Estimated by a model fitted to DFT

trinickel boride (010) covered by scandium monogermanide (010) by estimated r2SCAN+rVV10 → ideal work of separation (W_sep) 3.49 J/m2